Estimates, from a fitted model

For each compound: ML-estimated band gap [electron volts]; ML-estimated enthalpy of formation [eV per atom]; ML-estimated high-frequency dielectric constant; ML-estimated Debye temperature [K]; ML-estimated modulus of compression [GPa]
K<sub>2</sub>HgSe<sub>2</sub> 2.4 -0.97 4.46 153 19.9
BaCr<sub>2</sub>S<sub>3.25</sub>Se<sub>0.75</sub> 1.3 -1.36 7.2 293 65
YAl<sub>0.8</sub>B<sub>65.2</sub> 0.9 -0.14 9.0 1174 196
ZnIn<sub>2</sub>Se<sub>3.54</sub>Te<sub>0.46</sub> 1.8 -0.69 6.8 202 37.5
BiOBr0.46I0.54 1.8 -1.09 7.0 157 40.6
TiSO [P4/nmm] 1.2 -2.30 9.8 429 85
Cu<sub>6</sub>AsS<sub>5</sub>Br 1.5 -0.28 7.7 273 67
Hf<sub>0.6</sub>Ti<sub>1.4</sub>O<sub>4</sub> 3.4 -3.42 5.4 560 175